Estimates from a network trained on simulations for materials that may not exist (not first-principles results):

Compound; Space group; Functional; Density [g/cm³]
ZnAgB; P-62m, No. 189; ML-r²SCAN; 7.9
CsBaMnSn6S13; P-1, No. 2; ML-r²SCAN; 3.9
K4AgI5; I-4, No. 82; ML-r²SCAN+rVV10; 3.6
Al2TiI2Cl6; C2/m, No. 12; ML-r²SCAN+U+rVV10; 2.8